Properties predicted by machine learning for known or invented materials (not first-principles results).

| crystal | symmetry | method | least unscreened plasma energy over polarisations [eV] |
|---|---|---|---|
| monoclinic La$_3$Ir$_2$Au$_4$ | C2/m | ML-r2SCAN | 2.43 |